Machine-learning estimates, not calculations

crystal  symmetry  system  functional  remark  result
monoclinic zirconia  No. 14  defect pair of Na at an interstitial site and Y replacing Zr  surrogate HSE  shallow levels aren't counted  (0/1+) thermodynamic transition level above the valence band edge 0.36 eV
MgO  Fm-3m  Ge on Mg's site next to Zn on Mg's site  ML-HSE  -  binding energy (Ge_Mg^{2-} + Zn_Mg^{0} ⇌ (Ge_Mg-Zn_Mg)^{2-}, energy cost of separating the pair) 0.42 eV
YOF  R-3m  Ti migration by the interstitial mechanism, rhombohedral, charge +1  ML-r²SCAN  -  migration barrier 2.15 eV
zirconium silicate (ZrSiO4)  No. 141  diffusion of interstitial Hf, zircon-type, q=+2  ML-estimated r²SCAN  -  migration barrier 0.51 eV
monoclinic gallium oxide  -  defect pair of C replacing Ga and Be replacing Ga  ML-estimated HSE  -  binding energy (EF at the CBM, energy cost of separating the pair) 0.62 eV
monoclinic HfO2  P21/c  C on O's site next to interstitial Na  estimated HSE  -  binding energy (C_O^{4+} + Na_i^{1+} ⇌ (C_O-Na_i)^{5+}, energy cost of separating the pair) -0.5 eV
bixbyite indium oxide  No. 206  defect pair of S replacing O and Mo replacing In  surrogate HSE  -  binding energy (Mo_In^{2+} + S_O^{0} ⇌ (Mo_In-S_O)^{2+}, energy cost of separating the pair) 0.07 eV
zinc-blende GaP  F-43m  As on Ga's site next to Si on Ga's site  ML-estimated HSE  shallow levels aren't counted  (2+/3+) thermodynamic transition level below the conduction band edge 1.81 eV
alpha-alumina  No. 167  defect pair of Mg replacing Al and Li replacing Al  surrogate HSE  shallow levels aren't counted  (1-/0) thermodynamic transition level above the valence band edge 1.17 eV
IGZO (InGaZnO4)  No. 10  defect pair of Co at an interstitial site and Y replacing Zn, alloy in an ordered configuration  ML-predicted HSE  -  binding energy (EF at the VBM, energy cost of separating the pair) -1.03 eV
zinc selenide (ZnSe)  -  Se-vacancy-assisted migration of Se-site S, q=+2  ML-r²SCAN  -  migration barrier 1.51 eV
diamond (carbon)  -  defect pair of H at an interstitial site and substitutional P  estimated HSE  -  binding energy (P_C^{1+} + H_i^{1+} ⇌ (P_C-H_i)^{2+}, energy cost of separating the pair) -1.22 eV